Neural-network predictions for real and hypothetical materials

formula & space group & system & method & remark & result \\
\hline
P4/mmm CuAu(110) on I-42d CuInSe2(110) & - & - & ML-r2SCAN+rVV10 & this method failed a lab check & work of separation per unit area 1.28 J m⁻² \\
ML MoSSe (S side down) contacted by VSe$_2$ & - & - & ML-r2SCAN+rVV10 with HSE06 band edges & this method failed a lab check & electron barrier height 0.77 eV \\
arsenopyrite-type FeAsTe & - & - & ML-DFT-r2SCAN & - & total (electronic + ionic) dielectric constant 32.7 \\
Y3Co & Pnma & neutral Co vacancy, Co-rich & ML-DFT-r2SCAN & - & formation energy 0.69 eV \\
Cu$_3$Sn$_2$Sb & Pnma, no. 62 & (031) surface & ML-DFT-r2SCAN & - & ΔE_CO* (r2SCAN) -0.63 eV \\
Cd$_5$In$_2$Sn$_5$O$_{18}$ & P2$_1$/m, no. 11 & - & ML-DD-r2SCANH with spin-orbit coupling & - & estimated band-gap energy 3.27 eV \\
rhombohedral PdCoO$_2$ (01-12) on top of hexagonal WN (10-10) & - & - & ML-r2SCAN+rVV10 & this method failed a lab check & work of separation per unit area 2.15 J m⁻² \\
Ba$_5$SrCa$_2$SbN$_3$ & Amm2, no. 38 & - & ML-r2SCAN+rVV10 & - & ω$_p$ 1.05 eV \\